Values estimated by a neural network for real and hypothetical materials.

Within ML-r²SCAN, Cu4GeP8 (space group I41/a) is found to have a mean sound velocity vm of 4.1 km s⁻¹.
Within ML-r²SCAN, Ga₅PdMg₆ (space group Cmmm) is found to have a mean sound velocity vm of 2.6 km s⁻¹.